Learned estimates of DFT results for real and hypothetical materials:

SmAsS4 in I4_1/amd | ML-r2SCAN meta-GGA | electronic part of the relative permittivity (εel): 5.64